Neural-network predictions.

Within ML-r²SCAN, Sc8Ni2Te2Pd6Rh [P3m1, trigonal] is found to have an estimated band gap of 0.00 eV.

Ho2Ru2Ga3 [P-1] was studied in ML-r²SCAN, where its bulk modulus equals 114 GPa.